interface between platinum(001) and magnesium silicon nitride (100) by ML-r2SCAN+rVV10 (remark: this method failed a lab check) → interfacial work of separation 2.72 J/m^2
FeRh$_3$Pt [P$\bar{1}$, No. 2] by ML-r2SCAN meta-GGA → formation energy per atom -0.09 eV/atom
amorphous hafnium aluminum yttrium silicon oxynitride (Al/(Hf+Al+Y+Si) = 0.29, Y/(Hf+Al+Y+Si) = 0.17, Si/(Hf+Al+Y+Si) = 0.14, N/(N+O) = 0.19) by ML-r2SCAN with HSE06's shift (remark: a learned potential made the glass; this method failed a lab check) → estimated Tauc gap energy E$_T$ 4.38 eV
LiBa2O16 [R3m], (11-23) surface by ML-r2SCAN meta-GGA → surface energy per unit area 0.24 J/m^2
cubic zinc sulfide (110)/hexagonal beryllium oxide (10$\bar{1}$0) interface by ML-r2SCAN+rVV10 (remark: this method failed a lab check) → interfacial work of separation 0.43 J/m^2
ordered BeGa$_2$Sn$_{0.75}$Ge$_{0.25}$N$_4$ [I$\bar{4}$2m, No. 121] by an ML model of a calculation of effective masses (r2SCAN on HSE06's structure, without spin-orbit coupling) → direction-averaged hole mass 1.10 m_e
MgTi3 [P63/mmc] by ML-r2SCAN, from the Fermi surface → direction-averaged plasma frequency 2.17 eV
Cs$_3$B$_7$O$_{12}$ [P$\bar{4}$2$_1$m, No. 113] by ML-r2SCAN meta-GGA (remark: without LO-TO splitting) → top zone-centre optical mode 1510 cm⁻¹
crystalline TaWN$_2$/a-HfSiO$_4$ gate stack, with 2 interfacial O atoms per nm² by ML-r2SCAN meta-GGA (remark: a learned potential made the glass; this method failed a lab check) → effective work function 5.47 eV
LaY$_2$GaC [P4/mmm, No. 123] by ML-r2SCAN meta-GGA → electron-phonon resistivity at 300 K 92 micro-ohm cm
Be$_2$B$_2$O$_5$ [C2, No. 5], aluminum replacing beryllium (Al$_{\mathrm{Be}}$) by ML-HSE06 hybrid DFT (remark: further charges may be stable) → trap level E$_t$ − E$_v$ (+/0) 7.16 eV
AlSb/Cd0.9375Mg0.0625Te on CdTe(001) by ML-HSE06 with spin–orbit coupling (remark: this method failed a lab check) → conduction band offset of Cd$_{0.9375}$Mg$_{0.0625}$Te with respect to AlSb -0.32 eV
ordered Hf$_2$BiAs$_{0.5}$P$_{0.5}$ (01$\bar{1}$1) [P$\bar{3}$m1, No. 164] by ML-RPBE → E$_{ads}$(H) from RPBE -0.73 eV
amorphous Ga70S30 by ML-r2SCAN+D3 (remark: a learned potential made the glass) → estimated E$_{gap}$ (excl. tail states) 1.76 eV
P63/mmc WSe2(0001) on R-3m GaGePt(0001) by ML-r2SCAN+rVV10 (remark: this method failed a lab check) → interfacial work of separation 0.47 J/m^2
Cs$_2$K$_2$Si$_4$SnAs$_8$ [Pnc2, No. 30] by ML-r2SCAN+rVV10 → formation energy per atom -0.40 eV/atom
a-Al$_{0.55}$Si$_{0.39}$Sr$_{0.06}$O$_{1.66}$ by ML-r2SCAN+rVV10 (remark: a learned potential made the glass) → Young's modulus E 96 GPa
BiMgZnAlTe$_2$ (1$\bar{1}$0) [P$\bar{1}$, No. 2] by ML-r2SCAN+rVV10 → surface energy per unit area 0.41 J/m^2
Ba0.5Ca0.5ZrO3/BaSn0.5Ge0.5O3 on KTa0.5Nb0.5O3(001) by an ML model of a dielectric-dependent hybrid with spin–orbit coupling (remark: this method failed a lab check) → conduction band offset of BaSn$_{0.5}$Ge$_{0.5}$O$_3$ with respect to Ba$_{0.5}$Ca$_{0.5}$ZrO$_3$ -3.27 eV
MgMnTe$_2$ [P$\bar{4}$m2, No. 115] by ML-r2SCAN+rVV10 and PBEsol+U → ion-clamped dielectric constant 6.16
Th$_3$P$_4$ [I$\bar{4}$3d, No. 220] by ML-r2SCAN meta-GGA → mean κ$_{lat}$ at 300 K with no phonon–isotope scattering (r2SCAN phonon BTE) 4.7 W/mK
a-In$_{0.53}$Zn$_{0.24}$Al$_{0.17}$Ga$_{0.06}$O$_{1.38}$ by ML-r2SCAN+rVV10 (remark: a learned potential made the glass) → formation energy per atom -1.99 eV/atom
largely disordered La$_3$Ru/a-ZrO$_2$ gate stack by ML-r2SCAN meta-GGA (remark: a learned potential made the glass) → work of separation with slabs frozen at the interface geometry 4.20 J/m^2
Ta$_3$PdAg [I4mm, No. 107] by ML-r2SCAN meta-GGA → estimated energy band gap 0.00 eV
Li$_4$OCl$_2$ (100) [I4/mmm, No. 139], from the bulk band edges by ML-HSE06 hybrid DFT → ionization potential 6.53 eV
a-Ge$_{0.52}$P$_{0.48}$ by ML-r2SCAN+rVV10 (remark: a learned potential made the glass) → material density 4.08 g cm⁻³
a-S$_{0.69}$Ge$_{0.31}$ by ML-r2SCAN+D3 (remark: a learned potential made the glass) → estimated E$_{gap}$ (excl. tail states) 2.39 eV
amorphous Si77La17Ni6 oxynitride with 25% N by ML-r2SCAN+rVV10 (remark: a learned potential made the glass) → material density 3.47 g cm⁻³
IrSbS [Pbca, No. 61], nitrogen replacing sulfur (N$_{\mathrm{S}}$) by ML-r2SCAN with HSE06 band edges (remark: further charges may be stable) → trap level E$_t$ − E$_v$ (+/0) 0.37 eV
Tb$_{10}$Fe$_3$Co$_{10}$Ru$_2$ (201) [I422, No. 97] by ML-DFT (PBEsol) → surface energy per unit area 1.68 J/m^2
Gd$_3$B$_5$O$_{12}$ [I$\bar{4}$3m, No. 217] by ML-r2SCAN and HSE06 → static dielectric constant ε$_0$ 11.3
Er$_2$MgIn$_6$ [Cmce, No. 64] by ML-r2SCAN meta-GGA → shear modulus 33.2 GPa